Formula, Symmetry, Functional, Remark, Result
Sr2RhH5, I4mm, ML-r2SCAN meta-GGA, -, shear modulus 27.9 GPa
CsRb4Gd6Sc2Ag3S16, P31c, ML-r²SCAN+rVV10, -, shear modulus 26.4 GPa
crystalline W3Zr on amorphous HfO2, -, ML-r2SCAN meta-GGA, a learned potential made the glass; this method failed a lab check, effective work function 3.72 eV
a-Si₀.₆₆Mg₀.₂Ta₀.₁₄O₀.₉₉N₀.₅₈, -, ML-HSE06 hybrid DFT, a learned potential made the glass, predicted gap with tail states 3.69 eV
RbNaTeI6, P312, ML-HSE06 hybrid DFT, -, predicted band gap 2.61 eV
C₁₂H₈GaTlN₈O₄, "C2/c, monoclinic", ML-r²SCAN+rVV10, -, electron effective mass 7.6 electron masses
a-Te₈₀Si₁₂Sb₈, -, ML-r2SCAN meta-GGA, a learned potential made the glass, static dielectric constant 26.8
Co(0001) on BaO(001) (rock salt structure), -, ML-r²SCAN+rVV10 with HSE06 band edges, -, electron barrier 1.30 eV
NiCoCl₃, "Pm3̄m, cubic", ML-DFT (PBEsol), -, bulk modulus 64 GPa
ScH₂–Si(111) interface, -, ML-r²SCAN with HSE06 band edges, this method failed a lab check, electron barrier 0.23 eV
ReWBeMgN₄, "R3m, rhombohedral", ML-HSE06 hybrid DFT, -, predicted band gap 0.49 eV
RaNiSnSO3, P-1, ML-r²SCAN and HSE06, -, static dielectric constant 11.4